According to ML-r2SCAN+rVV10, amorphous indium calcium aluminum oxide (Ca/(In+Ca+Al) = 0.06, Al/(In+Ca+Al) = 0.03) (remark: a learned potential made the glass) has a volumetric mass density of 6.59 g cm⁻³.
According to ML-r2SCAN+rVV10, amorphous bismuth titanium oxide (Ti/(Bi+Ti) = 0.22) (remark: a learned potential made the glass) has a volumetric mass density of 7.80 g cm⁻³.
According to ML-r2SCAN+rVV10, amorphous Ta–Ge–Se (31 at.% Ta, 3 at.% Ge and 66 at.% Se) (remark: a learned potential made the glass) has a volumetric mass density of 7.34 g cm⁻³.
According to ML-r2SCAN+rVV10, amorphous Hf-Na-Zr-O-N (cation ratio Hf:Na:Zr = 50:36:14, N/(N+O) = 0.14) (remark: a learned potential made the glass) has a volumetric mass density of 6.94 g cm⁻³.
At the ML-r2SCAN+rVV10 level, amorphous Si32Se28Te40 (remark: a learned potential made the glass) shows a volumetric mass density of 3.94 g cm⁻³.
According to ML-r2SCAN meta-GGA, Zr–Y glass (92 at.% Zr and 8 at.% Y) (remark: a learned potential made the glass) has a volumetric mass density of 6.35 g cm⁻³.
According to ML-r2SCAN+rVV10, amorphous tantalum barium niobium oxide (Ba/(Ta+Ba+Nb) = 0.11, Nb/(Ta+Ba+Nb) = 0.07) (remark: a learned potential made the glass) has a volumetric mass density of 7.12 g cm⁻³.
According to ML-r2SCAN+rVV10, amorphous PZnHfOx (P:Zn:Hf = 50:39:11) (remark: a learned potential made the glass) has a volumetric mass density of 4.13 g cm⁻³.
According to ML-r2SCAN meta-GGA, Ni–Fe–Ta–Hf glass (42 at.% Ni, 34 at.% Fe, 14 at.% Ta and 10 at.% Hf) (remark: a learned potential made the glass) has a volumetric mass density of 11.06 g cm⁻³.
According to ML-r2SCAN+rVV10, amorphous In26Se74 (remark: a learned potential made the glass) has a volumetric mass density of 5.11 g cm⁻³.
At the ML-r2SCAN+rVV10 level, amorphous SnLuGeOx (Sn:Lu:Ge = 60:28:12) (remark: a learned potential made the glass) shows a volumetric mass density of 7.09 g cm⁻³.
At the ML-r2SCAN+rVV10 level, amorphous ZnSiWOx (Zn:Si:W = 50:33:17) (remark: a learned potential made the glass) shows a volumetric mass density of 4.65 g cm⁻³.
At the ML-r2SCAN meta-GGA level, Co–Nb–Cr glass (62 at.% Co, 21 at.% Nb and 17 at.% Cr) (remark: a learned potential made the glass) shows a volumetric mass density of 8.51 g cm⁻³.
According to ML-r2SCAN+rVV10, amorphous P–Se–S (45 at.% P, 21 at.% Se and 34 at.% S) (remark: a learned potential made the glass) has a volumetric mass density of 2.83 g cm⁻³.
At the ML-r2SCAN+rVV10 level, amorphous Al-Zr-Hf-Y-O-N (cation ratio Al:Zr:Hf:Y = 59:26:10:5, N/(N+O) = 0.46) (remark: a learned potential made the glass) shows a volumetric mass density of 4.80 g cm⁻³.
According to ML-r2SCAN+rVV10, amorphous niobium zirconium oxide (Zr/(Nb+Zr) = 0.19) (remark: a learned potential made the glass) has a volumetric mass density of 4.44 g cm⁻³.
At the ML-r2SCAN+rVV10 level, amorphous AlSiYOx (Al:Si:Y = 56:27:17) (remark: a learned potential made the glass) shows a volumetric mass density of 3.30 g cm⁻³.
At the ML-r2SCAN+rVV10 level, amorphous Sb–Se–S (37 at.% Sb, 49 at.% Se and 14 at.% S) (remark: a learned potential made the glass) shows a volumetric mass density of 4.96 g cm⁻³.
At the ML-r2SCAN+rVV10 level, amorphous HfWAlOx (Hf:W:Al = 41:38:21) (remark: a learned potential made the glass) shows a volumetric mass density of 6.56 g cm⁻³.
At the ML-r2SCAN+rVV10 level, amorphous Sn6Se87S7 (remark: a learned potential made the glass) shows a volumetric mass density of 4.17 g cm⁻³.
According to ML-r2SCAN+rVV10, amorphous As–Sb–Se–S (28 at.% As, 21 at.% Sb, 20 at.% Se and 31 at.% S) (remark: a learned potential made the glass) has a volumetric mass density of 4.27 g cm⁻³.
According to ML-r2SCAN+rVV10, amorphous GaInZnBOx (Ga:In:Zn:B = 41:25:25:9) (remark: a learned potential made the glass) has a volumetric mass density of 5.53 g cm⁻³.
According to ML-r2SCAN+rVV10, amorphous Hf72Te15Sn13 oxide (remark: a learned potential made the glass) has a volumetric mass density of 8.30 g cm⁻³.
According to ML-r2SCAN+rVV10, amorphous Ge73Si21Zr6 oxide (remark: a learned potential made the glass) has a volumetric mass density of 3.41 g cm⁻³.
According to ML-r2SCAN+rVV10, amorphous Si-Ba-O-N (cation ratio Si:Ba = 62:38, N/(N+O) = 0.25) (remark: a learned potential made the glass) has a volumetric mass density of 4.00 g cm⁻³.
According to ML-r2SCAN+rVV10, amorphous Ge71Co29 oxide (remark: a learned potential made the glass) has a volumetric mass density of 4.04 g cm⁻³.
According to ML-r2SCAN+rVV10, amorphous HfAlTaOx (Hf:Al:Ta = 71:21:8) (remark: a learned potential made the glass) has a volumetric mass density of 8.41 g cm⁻³.
According to ML-r2SCAN+rVV10, amorphous aluminum silicon boron oxide (Si/(Al+Si+B) = 0.17, B/(Al+Si+B) = 0.07) (remark: a learned potential made the glass) has a volumetric mass density of 2.94 g cm⁻³.
According to ML-r2SCAN+rVV10, amorphous Hf-Sr-Si-La-O-N (cation ratio Hf:Sr:Si:La = 42:30:23:5, N/(N+O) = 0.47) (remark: a learned potential made the glass) has a volumetric mass density of 6.41 g cm⁻³.
According to ML-r2SCAN+rVV10, amorphous AlNbOx (Al:Nb = 60:40) (remark: a learned potential made the glass) has a volumetric mass density of 3.95 g cm⁻³.
At the ML-r2SCAN+rVV10 level, amorphous Si73Ca21Fe6 oxide (remark: a learned potential made the glass) shows a volumetric mass density of 2.60 g cm⁻³.
At the ML-r2SCAN+rVV10 level, amorphous HfAlGeSrOx (Hf:Al:Ge:Sr = 40:38:17:5) (remark: a learned potential made the glass) shows a volumetric mass density of 6.26 g cm⁻³.